Estimated by a model fitted to DFT

{"formula": "Fm-3m Co(110) on Pa-3 PtAs2(110)", "xc": "ML-predicted r2SCAN+rVV10", "remark": "this method failed a lab check: work of separation", "W_sep [J/m^2]": 2.89}
{"formula": "CuS2 (110)/orthorhombic SrZrO3 (001) stack", "xc": "ML-predicted r2SCAN+rVV10", "remark": "this method failed a lab check: work of separation", "W_sep [J/m^2]": 1.27}
{"formula": "Ni (111)–α-cristobalite-structured SiO2 (001) interface", "xc": "ML-predicted r2SCAN+rVV10", "remark": "this method failed a lab check: a work of adhesion's change between two substrates", "W_sep [J/m^2]": 1.92}
{"formula": "Be(0001) on HfSiO4(101) (zircon structure)", "xc": "ML-predicted r2SCAN+rVV10", "remark": "this method failed a lab check: a work of adhesion's change between two substrates", "W_sep [J/m^2]": 0.99}
{"formula": "Pnma Ru4Si3(001) on Pmmn Ag3Sn(100)", "xc": "ML-predicted r2SCAN+rVV10", "W_sep [J/m^2]": 2.43}
{"formula": "Cu (100)/ScRh3 (100) stack", "xc": "ML-predicted r2SCAN+rVV10", "W_sep [J/m^2]": 4.06}
{"formula": "Pmmn Cu3Ge(100) on I4/mmm La2O2Te(101)", "xc": "ML-predicted r2SCAN+rVV10", "remark": "this method failed a lab check: work of separation", "W_sep [J/m^2]": 0.72}
{"formula": "Bi (01-12)/VN (100) stack", "xc": "ML-predicted r2SCAN+rVV10", "W_sep [J/m^2]": 0.88}
{"formula": "Ta3B2 (100)/PtGe (101) stack", "xc": "ML-predicted r2SCAN+rVV10", "W_sep [J/m^2]": 3.68}
{"formula": "P63/mmc Nb2AlC(0001) on I4/mmm Sr2TiO4(110)", "xc": "ML-predicted r2SCAN+rVV10", "remark": "this method failed a lab check: work of separation", "W_sep [J/m^2]": 1.85}
{"formula": "Zr (10-10)/ZrS (001) stack", "xc": "ML-predicted r2SCAN+rVV10", "W_sep [J/m^2]": 2.19}
{"formula": "NiGe (101)/TbZn (110) stack", "xc": "ML-predicted r2SCAN+rVV10", "W_sep [J/m^2]": 2.83}